# Neural-network predictions (not calculations)

| formula | symmetry | functional | refractive index at 589 nm (across c) |
|---|---|---|---|
| K3LiBe2F8 | P-3m1 | ML-r2SCAN shifted to the HSE06 gap | 1.39 |
| trigonal V2YCs3O8 | P-3m1, no. 164 | ML-r2SCAN shifted to the HSE06 gap | 1.88 |
| tetragonal TiCsF4 | P4/nmm, no. 129 | ML-r2SCAN+U shifted to the HSE06 gap | 1.54 |
| rhombohedral ordered Na0.25Li0.75NO3 | R32, no. 155 | ML-r2SCAN shifted to the HSE06 gap | 1.72 |
| tetragonal Bi2EuO4F | P4/mmm, no. 123 | ML-r2SCAN shifted to the HSE06 gap | 2.20 |
| tetragonal Na2ZnN6H14 | I4/m, no. 87 | ML-r2SCAN+rVV10 shifted to the HSE06 gap | 1.60 |
| tetragonal Y2Sr3O5Te | P4/mmm, no. 123 | ML-r2SCAN shifted to the HSE06 gap | 2.17 |
| hexagonal AcHSe | P-6m2, no. 187 | ML-r2SCAN shifted to the HSE06 gap | 2.63 |
| trigonal MnTlSbCl6 | P312, no. 149 | ML-r2SCAN+U+rVV10 shifted to the HSE06 gap | 2.07 |
| tetragonal CuTbO3 | P4/mbm, no. 127 | ML-r2SCAN shifted to the HSE06 gap | 3.84 |
| trigonal Mg2O3H2 | P-3m1, no. 164 | ML-r2SCAN+rVV10 shifted to the HSE06 gap | 1.62 |
| tetragonal UBa2O2P2 | I4/mmm, no. 139 | ML-r2SCAN shifted to the HSE06 gap | 3.13 |
| rhombohedral MoLa6S12 | R-3, no. 148 | ML-r2SCAN shifted to the HSE06 gap | 3.13 |
| tetragonal PaTl2NaF8 | I-4m2, no. 119 | ML-r2SCAN shifted to the HSE06 gap | 1.73 |
| SiTePbSe2 | P-421m | ML-r2SCAN+rVV10 shifted to the HSE06 gap | 3.87 |
| trigonal Rb2CsAsSe4 | P3221, no. 154 | ML-r2SCAN+rVV10 shifted to the HSE06 gap | 2.22 |